{"formula": "TbCrBi3", "sg": "Pm-3m, no. 221", "xc": "ML-DFT (r2SCAN)", "heat of formation [eV per atom]": -0.24}